Estimated by a model fitted to DFT

zinc-blende ZnSe, Fe–vacancy pair moving on the Zn sublattice, q=0
functional: ML-predicted r²SCAN
migration barrier: 1.47 eV

Al2O3 (R-3c), Sb migration by the vacancy mechanism, corundum, on Al's site, paired with a vacancy of Al, charge -3
functional: surrogate r²SCAN
migration barrier: 2.62 eV

zinc-blende ZnS, Br_i migration, q=+1
functional: ML-estimated HSE
migration barrier: 0.66 eV

elemental silicon-I, nearest-neighbor Cr_i–H_i pair
functional: surrogate HSE
remark: shallow levels aren't counted
charge-state transition level (+/0) referenced to the VBM: 0.24 eV

A-type lanthanum(III) oxide, nearest-neighbor Ba_La–C_i pair
functional: surrogate HSE
remark: shallow levels aren't counted
charge-state transition level (−/3−) referenced to the VBM: 3.79 eV

zinc-blende InP (F-43m), Fe on In's site next to P on In's site
functional: surrogate HSE
remark: shallow levels aren't counted
charge-state transition level (+/0) referenced to the VBM: 1.23 eV

HfO2 (Pca21), Cu on Hf's site next to Lu on Hf's site
functional: ML-predicted HSE
remark: shallow levels aren't counted
charge-state transition level (2−/3−) referenced to the VBM: 2.08 eV

4H-carborundum, nearest-neighbor F_C–I_C pair
functional: estimated HSE
E_bind for F_C^{+} + I_C^{3+} ⇌ (F_C–I_C)^{4+} (energy cost of separating the pair): 0.18 eV

tetragonal strontium titanium oxide (I4/mcm), nearest-neighbor Ba_Sr–In_Ti pair
functional: ML-predicted HSE
E_bind for Ba_Sr^{0} + In_Ti^{-} + h⁺ ⇌ (Ba_Sr–In_Ti)^{0} (energy cost of separating the pair): -0.05 eV

zircon (ZrSiO4), nearest-neighbor Li_Zr–W_Zr pair
functional: ML-estimated HSE
E_bind for neutral pair from neutral constituents (energy cost of separating the pair): 5.76 eV

wurtzite AlN (P63mc), Nb on Al's site next to a vacancy of N
functional: ML-estimated HSE
remark: shallow levels aren't counted
charge-state transition level (3+/2+) referenced to the VBM: 1.85 eV

bixbyite scandium(III) oxide, Nb–vacancy pair moving on the Sc sublattice, q=-1
functional: estimated HSE
migration barrier: 3.4 eV

diamond-cubic Ge (Fd-3m), Zn on Ge's site next to a vacancy of Ge
functional: ML-HSE
E_bind for Zn_Ge^{2-} + V_Ge^{-} ⇌ (Zn_Ge–V_Ge)^{3-} (energy cost of separating the pair): 0.52 eV

zinc-blende gallium(III) arsenide (F-43m), nearest-neighbor S_As–Y_Ga pair
functional: ML-HSE
E_bind for n-type limit, EF = Ec (energy cost of separating the pair): 0.33 eV

InGaZnO4 (P2/m), Ag on Zn's site next to interstitial F, an ordered alloy
functional: surrogate HSE
remark: shallow levels aren't counted
acceptor ionization energy (0/−): 1.03 eV

α-quartz GeO2 (P3121), Zn on Ge's site next to a vacancy of Ge
functional: estimated HSE
remark: shallow levels aren't counted
acceptor ionization energy (0/−): 2.51 eV

hafnon (hafnium orthosilicate), nearest-neighbor Be_Si–Be_Si pair
functional: ML-HSE
remark: shallow levels aren't counted
acceptor ionization energy (0/−): 1.76 eV

h-boron nitride, nearest-neighbor Sb_B–V_B pair
functional: ML-estimated HSE
E_bind for EF = Ev + Eg/2 (energy cost of separating the pair): 3.75 eV

wurtzite gallium(III) nitride, nearest-neighbor F_i–O_i pair
functional: estimated HSE
E_bind for neutral pair from neutral constituents (energy cost of separating the pair): 1.31 eV

disilicon dinitride oxide (Cmc21), nearest-neighbor La_Si–P_N pair
functional: ML-estimated HSE
remark: shallow levels aren't counted
acceptor ionization energy (0/−): 2.63 eV

cubic diamond (carbon), nearest-neighbor P_C–Li_i pair
functional: estimated HSE
E_bind for neutral pair from neutral constituents (energy cost of separating the pair): 2.61 eV

zinc-blende SiGe (F-43m), O on Ge's site next to a vacancy of Ge, an ordered alloy
functional: ML-predicted HSE
E_bind for O_Ge^{0} + V_Ge^{-} ⇌ (O_Ge–V_Ge)^{-} (energy cost of separating the pair): 1.7 eV

m-zirconium oxide, nearest-neighbor Ti_Zr–Fe_i pair
functional: ML-estimated HSE
E_bind for Ti_Zr^{0} + Fe_i^{+} ⇌ (Ti_Zr–Fe_i)^{+} (energy cost of separating the pair): 0.29 eV

beta-trisilicon tetranitride, nearest-neighbor Ge_Si–N_i pair
functional: estimated HSE
remark: shallow levels aren't counted
donor ionization energy (+/0): 4.12 eV

hafnium zirconate (Pc), nearest-neighbor Cd_Hf–Cd_Hf pair, ordered alloy phase
functional: ML-estimated HSE
remark: shallow levels aren't counted
charge-state transition level (−/2−) referenced to the VBM: 1.14 eV

wurtzite zinc(II) oxide (P63mc), nearest-neighbor N_O–F_i pair
functional: ML-HSE
remark: shallow levels aren't counted
donor ionization energy (+/0): 1.28 eV

CaF2 (Fm-3m), Ti on Ca's site next to Zr on Ca's site
functional: ML-predicted HSE
E_bind for Ti_Ca^{0} + Zr_Ca^{0} ⇌ (Ti_Ca–Zr_Ca)^{0} (energy cost of separating the pair): 0.6 eV

2H-MoS2 (P63/mmc), Mg on Mo's site next to a vacancy of Mo
functional: surrogate HSE
remark: shallow levels aren't counted
charge-state transition level (2−/3−) under the CBM: 0.21 eV

cubic yttrium(III) oxide (Ia-3), nearest-neighbor Te_O–N_i pair
functional: ML-predicted HSE
E_bind for neutral pair from neutral constituents (energy cost of separating the pair): 0.64 eV

α-quartz silicon dioxide, nearest-neighbor Ag_Si–N_O pair
functional: ML-HSE
E_bind for n-type limit, EF = Ec (energy cost of separating the pair): -2.14 eV

zinc-blende gallium(III) phosphide (F-43m), nearest-neighbor F_P–Se_P pair
functional: ML-HSE
E_bind for F_P^{0} + Se_P^{+} ⇌ (F_P–Se_P)^{+} (energy cost of separating the pair): 0.53 eV

rhombohedral LaAlO3 (R-3c), Ca on Al's site next to W on La's site
functional: ML-estimated HSE
E_bind for Ca_Al^{-} + W_La^{0} ⇌ (Ca_Al–W_La)^{-} (energy cost of separating the pair): 0.42 eV